Surrogate-model predictions

crystal	theory	remark	separation work [J m-2]
MoC(10-10) deposited on TiGa3(112)	estimated r²SCAN+rVV10	-	3.3
Hf2Si(001) deposited on CuTe(001)	estimated r²SCAN+rVV10	-	2.41
Y5Ge3(0001) deposited on YSi(010)	estimated r²SCAN+rVV10	-	1.85
Na(110) deposited on Ti3AlC(110)	estimated r²SCAN+rVV10	-	1.33
LaGa2(0001) deposited on TiTc(111)	estimated r²SCAN+rVV10	-	4.38
Ti3AlC(100) deposited on Sn(101)	estimated r²SCAN+rVV10	-	2.3
ThIr5(0001) deposited on PrBr3(10-10)	estimated r²SCAN+rVV10	this method failed a lab check: work of separation	0.78
Ni5Ge3(110) deposited on ScCl3(0001)	estimated r²SCAN+rVV10	this method failed a lab check: work of separation	0.45
Cu3Sn(100) deposited on ZnPtF6(01-12)	estimated r²SCAN+rVV10	this method failed a lab check: work of separation	0.98
CoB(001) deposited on MnTiO3(0001)	estimated r²SCAN+rVV10	this method failed a lab check: work of separation	1.73
ZrTe5(010) deposited on HfTe2(0001)	estimated r²SCAN+rVV10	-	0.23
Pm-3m HoHg(110) on P-3m1 Sb2Te(0001)	estimated r²SCAN+rVV10	-	1.5
Pnma NiGe(101) on P-3m1 ThCu2P2(0001)	estimated r²SCAN+rVV10	this method failed a lab check: work of separation	1.87
Y4C5(110) deposited on wurtzite CuI(11-20)	estimated r²SCAN+rVV10	this method failed a lab check: work of separation	1
P63/mmc Hf(10-11) on Fm-3m CaF2(110)	estimated r²SCAN+rVV10	this method failed a lab check: work of separation	0.97
KZnF3(100) deposited on SrMg2Sb2(0001)	estimated r²SCAN+rVV10	-	1.22